Estimates, from a fitted model

Each compound, then its ML-estimated volume resistivity [μΩ·cm]
In8 Ru2 S1 132
Eu2ZnPd10 32.8
Fe7 Te8 462
Cd1 Nb1 24.2